Estimates, from a fitted model

# ML-estimated direct gap [electron volts]; ML-estimated linear thermal expansion coefficient [10⁻⁶/K]; ML-estimated bandgap [eV]; ML-estimated static dielectric constant; ML-estimated formation enthalpy per atom [eV/atom]
Cd3Te2Br2 (I213) is 2.70, 24, 2.43, 12, -0.71
Nd2MgO4 (No. 227) is 5.13, 11, 4.98, 22, -3.5
EuAs0.95Ge0.05Se3 is 1.07, 14, 1.06, 18, -1.0
FeErCuS3 is 1.25, 11, 1.26, 15, -1.2
Pr2Pb3I3O5 is 3.26, 17, 2.90, 21, -2.0
ScMoN3 is 2.18, 7.9, 1.53, 23, -1.0
DyI13Ta2 is 1.51, 30, 1.53, 7.3, -0.71
ordered TlAlSe0.5Te1.5 is 1.24, 13, 1.34, 24, -0.59